{"formula": "MgSiTeO₆", "sg": "P3̄1c", "case": "(101̄0)-oriented surface", "xc": "ML-r2SCAN+rVV10", "surface energy [J/m²]": 1.64}
{"formula": "Hf₃Cu₃Sn₃Se₄S₈", "sg": "Immm", "case": "(101)-oriented surface", "xc": "ML-DFT (r2SCAN)", "surface energy [J/m²]": 0.35}
{"formula": "TiNb", "sg": "P4/nmm", "case": "(102)-oriented surface", "xc": "ML-DFT (r2SCAN)", "surface energy [J/m²]": 2.08}
{"formula": "Cs4BaRaW4O16", "sg": "Pm", "case": "(101) surface", "xc": "ML-DFT (r2SCAN)", "surface energy [J/m²]": 0.27}
{"formula": "CsNi₃Ge₃", "sg": "P3̄m1", "case": "(0001)-oriented surface", "xc": "ML-r2SCAN+rVV10", "surface energy [J/m²]": 0.29}
{"formula": "LaSn₆Ge₂₄MoTe₃₂", "sg": "P1", "case": "(100)-oriented surface", "xc": "ML-r2SCAN+rVV10", "surface energy [J/m²]": 0.34}
{"formula": "K₂SrCdBiSb", "sg": "Pmc2₁", "case": "(110)-oriented surface", "xc": "ML-r2SCAN+rVV10", "surface energy [J/m²]": 0.47}
{"formula": "barium samarium tantalate", "sg": "C2/m", "case": "(111)-oriented surface", "xc": "ML-DFT (r2SCAN)", "surface energy [J/m²]": 1.12}
{"formula": "Sn₂Ni₂Ga", "sg": "Immm", "case": "(112)-oriented surface", "xc": "ML-DFT (r2SCAN)", "surface energy [J/m²]": 0.91}
{"formula": "lithium metaphosphate", "sg": "R3c", "case": "(101̄4)-oriented surface", "xc": "ML-DFT (r2SCAN)", "surface energy [J/m²]": 0.55}
{"formula": "K₃Mg₂Bi₂BSe₉", "sg": "P1", "case": "(101)-oriented surface", "xc": "ML-r2SCAN+rVV10", "surface energy [J/m²]": 0.33}
{"formula": "Ba3Si6O12P2", "sg": "R-3", "case": "(0001) surface", "xc": "ML-DFT (r2SCAN)", "surface energy [J/m²]": 0.58}
{"formula": "KNa₃In₄Se₆", "sg": "C2/m", "case": "(131)-oriented surface", "xc": "ML-r2SCAN+rVV10", "surface energy [J/m²]": 0.44}
{"formula": "BaCaY₂F₁₀", "sg": "I4/mmm", "case": "(001)-oriented surface", "xc": "ML-r2SCAN+rVV10", "surface energy [J/m²]": 0.71}
{"formula": "InGe₇", "sg": "P4̄3m", "case": "(311)-oriented surface", "xc": "ML-r2SCAN+rVV10", "surface energy [J/m²]": 0.96}
{"formula": "RbMgWN3", "sg": "Cmcm", "case": "(201) surface", "xc": "ML-r2SCAN+rVV10", "surface energy [J/m²]": 1.11}
{"formula": "Cu₂CaBeS₂Se₂", "sg": "P1", "case": "(111)-oriented surface", "xc": "ML-DFT (r2SCAN)", "surface energy [J/m²]": 0.41}
{"formula": "TlZnInBi₂", "sg": "R3̄m", "case": "(0001)-oriented surface", "xc": "ML-DFT (r2SCAN)", "surface energy [J/m²]": 0.21}
{"formula": "Zr₁₅O₈", "sg": "P31m", "case": "(101̄0)-oriented surface", "xc": "ML-r2SCAN+rVV10", "surface energy [J/m²]": 2.02}
{"formula": "Nb8In11As5", "sg": "Amm2", "case": "(010) surface", "xc": "ML-DFT (r2SCAN)", "surface energy [J/m²]": 0.93}
{"formula": "CaLa3MgGa10Au5", "sg": "P-1", "case": "(-111) surface", "xc": "ML-DFT (r2SCAN)", "surface energy [J/m²]": 0.91}
{"formula": "AuGaTe₂", "sg": "Ibam", "case": "(130)-oriented surface", "xc": "ML-DFT (r2SCAN)", "surface energy [J/m²]": 0.21}
{"formula": "dihafnium nitride", "sg": "Pmmn", "case": "(010)-oriented surface", "xc": "ML-DFT (r2SCAN)", "surface energy [J/m²]": 2.34}
{"formula": "CoAgZn₂", "sg": "P4/mmm", "case": "(001)-oriented surface", "xc": "ML-DFT (r2SCAN)", "surface energy [J/m²]": 1.16}